# Neural-network predictions for materials that may not exist (not simulated directly)

compound & symmetry & system & method & remark & result \\
\hline
MnTe3 & Cmcm & - & ML-r2SCAN+D4 & - & density 6.4 g/cm3 \\
NiAl(110) on ZnAl2O4(001) (spinel structure) & - & - & ML-r2SCAN+rVV10 & this method failed a lab check & contact angle 122 degrees \\
VCr$_2$C$_2$ & C2/m, #12 & - & ML-r2SCAN & - & real dielectric function ε$_1$(633 nm) 1 \\
ZnFeSi$_2$O$_6$ & C2/c, #15 & - & ML-r2SCAN+U & - & m$_h$* (∥ c) 12 m_e \\
K$_2$CoScOF$_5$ & I4mm, #107 & - & ML-r2SCAN & - & splitting of the top two valence bands 0.21 eV \\
Na3NdBr6 & I4122 & - & ML-r2SCAN+rVV10 & 4f levels left out & estimated bandgap volume deformation potential α$_V$ 0.2 eV \\
RbHPb$_2$Br$_2$F$_4$ & P-1, #2 & - & ML-r2SCAN+rVV10 shifted to the HSE06 gap & - & threshold energy for direct absorption of 10 per micrometer 4.9 eV \\
La$_4$ThSe$_4$S$_4$ & I-4, #82 & - & ML-r2SCAN+rVV10 & - & cohesive energy (E$_{coh}$) 6.0 eV per atom \\
CuMg$_2$MnS$_4$ & I-42m, #121 & - & ML-r2SCAN & - & average phonon frequency 219 cm-1 \\
Zn$_3$Al$_2$S$_6$ & R3, #146 & at 300 K & ML-r2SCAN & - & 90% thermal conductivity accumulation frequency 79 cm-1 \\
BSbSO$_4$ & P222$_1$, #17 & at 300 K & ML-r2SCAN & - & heat-capacity-weighted relative anharmonic linewidth (% of phonon frequency) 4.2 \\
LaPd$_3$Zn & I4mm, #107 & - & ML-r2SCAN & - & mean imaginary part of the interband dielectric function from 800 to 2500 nm 32 \\